Nd9Mn4Re8O36 in C2 by ML-r²SCAN+U => electron mass (along c) 5.7 m_e
SrRh₂O₄ in Pnma by ML-r2SCAN => electron mass (along c) 1.35 m_e